NaReS3 [Pm-3m], (211) surface | ML-DFT-PBEsol | surface energy σ 0.24 J/m^2
NaAgXeO₂ [I4₁/amd] | ML-DFT (r2SCAN) | incompressibility 39.0 GPa
RbV₇GaI₇O₃₇ [P1] | ML-hybrid DFT (HSE06) | estimated band-gap energy 3.41 eV
AgSe₂ [C2/m], (111) facet | ML-r²SCAN+rVV10 | surface energy σ 0.38 J/m^2
Zr₃GeTe₅Rh₅ [P3̄m1] | ML-DFT (r2SCAN) | estimated band-gap energy 0.00 eV
Ta₆CdTe₃SO [C2/m] | ML-r²SCAN+rVV10 | heat of formation -0.69 eV/atom
Y₂Rh₃Si [Pmm2], (110) facet | ML-DFT (r2SCAN) | vacuum work function 3.51 eV
Pd2Ir [I4/mcm] | ML-DFT (r2SCAN) | estimated band-gap energy 0.00 eV
Y₆InSb₂Se₃ [R3m] | ML-DFT (r2SCAN) | heat of formation -1.56 eV/atom
AlSb₀.₂₅As₀.₇₅/germanium heterostructure on GaAs(110) | ML-HSE06 + spin-orbit coupling (remark: this method failed a lab check) | CBM of Ge relative to AlAs₀.₇₅Sb₀.₂₅ 0.18 eV
amorphous 72.5ZnO·17Ga₂O₃·10.5WO₃ | ML-r²SCAN with HSE06's shift (remark: a learned potential made the glass; this method failed a lab check) | estimated E_Tauc 3.23 eV
Y₂SnSe [I4₁/amd] | ML-GW (G0W0@HSE06) | estimated band-gap energy 0.17 eV